Estimates for ideal, clean interfaces

ML-estimated r²SCAN+rVV10 run on Re(10-10) on a Fe4N(111) substrate finished: work of separation W_sep = 5.59 J/m^2
ML-estimated r²SCAN+rVV10 run on P-3m1 TiSe2(0001) on Pm-3m Ti3AlC(100) finished: work of separation W_sep = 1.59 J/m^2
ML-estimated r²SCAN+rVV10 run on Fm-3m LuS(100) on Fm-3m TiN(100) finished: work of separation W_sep = 1.05 J/m^2
ML-estimated r²SCAN+rVV10 run on K2SiF6(110) on a NaMgF3(001) substrate finished: work of separation W_sep = 0.49 J/m^2
ML-estimated r²SCAN+rVV10 run on PtTe(0001) on a Ba2CaWO6(101) substrate (remark: this method failed a lab check: work of separation) finished: work of separation W_sep = 0.53 J/m^2
ML-estimated r²SCAN+rVV10 run on Zr3AlN(001) on a Na(111) substrate finished: work of separation W_sep = 1.13 J/m^2
ML-estimated r²SCAN+rVV10 run on Ti2C(100) on a TbAs(100) substrate finished: work of separation W_sep = 2.34 J/m^2
ML-estimated r²SCAN+rVV10 run on NbAu2(10-10) on a Cu2CdGeTe4(110) substrate (remark: this method failed a lab check: work of separation) finished: work of separation W_sep = 2.62 J/m^2